ML-r²SCAN gives Be dissolved in Al at 850 K a free energy of grain boundary segregation of -0.37 eV.
ML-r²SCAN gives Ir2Al7Mg10Sr2Ba2 (space group Immm, #71) a predicted bandgap of 0.00 eV.